ML estimates for real and hypothetical materials (not simulated directly).

crystal, symmetry, case, method, remark, result
"interface of Ba0.5Ca0.5Zr0.75Ge0.25O3 with Ba0.5Pb0.5TiO3, coherently strained to (001)-oriented SrZrO3", -, -, an ML model of a dielectric-dependent hybrid + SOC, this method failed a lab check, conduction band offset of the second layer with respect to the first layer -2.0 eV
Ca2Bi2Se5, "P-3m1, no. 164", "Sm_Ca center, defect formation energy minimized over growth conditions", ML-r2SCAN+rVV10 with HSE06 band edges, further charges may be stable, defect formation enthalpy with the Fermi energy at midgap 0.1 eV
CsTlGeF6, "P312, no. 149", -, ML-DFT-r2SCAN, -, estimated bandgap energy 5.4 eV
C16H11N5S2, "P-1, no. 2", -, ML-r2SCAN+rVV10, -, m_e* 6 m0